Rough figures, taken from calculations and perturbed at random

Calculations on the oxygen–oxygen complex (O_i–O_i) in cubic yttrium(III) oxide (No. 206) with approximate DFT-HSE06 yield an association energy (positive means attraction) for neutral defects of 0.17 eV.
With approximate DFT-HSE06, we obtain for N on O's site next to Si on In's site in bixbyite In2O3 (Ia-3) (remark: N_O–Si_In(+5) has rearranged away from the named sites; N_O–Si_In(+5) may not be converged; the host may rearrange around N_O–Si_In(+5)) an association energy (positive means attraction) for N_O•••• + Si_In• → (N_O–Si_In)••••• of -0.09 eV.